# A fitted model's guesses for known or invented materials (not simulated directly)

Compound, Symmetry, Case, Method, Remark, Result
hexagonal LaGa2(10-12)/tetragonal tin(IV) fluoride (001), -, -, ML-r2SCAN+rVV10 with HSE06 band edges, this method failed a lab check, electron barrier -0.15 eV
glassy Al2O3/Y2O3-doped SiO2 (20.4 mol% Al2O3 and 3.1 mol% Y2O3), -, -, ML-r2SCAN+rVV10, a learned potential made the glass, formation energy -3.06 eV/atom
Ti6Sb2Te5Pt3, Ima2, "Pt_Ti + Ti_Pt antisite pair, charge: 0", ML-DFT (r2SCAN), -, energy to exchange two nearby atoms 2.15 eV
ScNiIr2Si2, Imma, -, ML-DFT (r2SCAN), -, predicted band gap 0.00 eV
(111) YIr2GaSi surface, P4/nmm, -, ML-DFT (r2SCAN), -, work function 4.19 eV
TiZnC, P6_3/mmc, -, ML-DFT (r2SCAN), -, bulk modulus 161 GPa
osmium(0001)–aluminum fluoride (01−12) interface, -, -, ML-r2SCAN+rVV10 with HSE06 band edges, -, electron barrier 2.42 eV
Hg10B6BrO18F3, P-1, -, ML-DFT (r2SCAN), -, shear modulus 15.1 GPa
langasite-type lanthanum gallogermanate, -, -, ML-hybrid DFT (HSE06), -, predicted band gap 5.34 eV
amorphous Si50P40Al10 oxide, -, -, ML-r2SCAN+rVV10, a learned potential made the glass, formation energy -2.71 eV/atom
BaAg2GeSe3S, P1, -, ML-r2SCAN+rVV10, -, bulk modulus 40.7 GPa
TaMnPd14, P4/mmm, -, ML-DFT (r2SCAN), -, predicted band gap 0.00 eV
TiHf2SnO8, I-42m, -, ML-DFT (r2SCAN), -, predicted band gap 3.37 eV
Sr2FeCrO5, Pmc21, -, ML-r2SCAN+U, -, mean electron mass 8.7 electron masses
Na2Er2Ga2TeO10, P21/c, -, ML-DFT (r2SCAN), -, shear modulus 64 GPa
C10H10F2N2OS, P-1, -, ML-r2SCAN+rVV10, -, hole mass 9.9 m_e